According to ML-DFT (r2SCAN), a neutral O vacancy in Ba4LaNb2GaO12 (P-1) (O-rich) has a formation energy of 5.76 eV.
At the ML-r2SCAN+rVV10 level, amorphous In2O3-Al2O3-SnO2-ZnO (21.1 mol% SnO2, 20.3 mol% Al2O3 and 16.3 mol% ZnO, balance In2O3) (remark: a learned potential made the glass) shows a material density of 5.95 g/cm^3.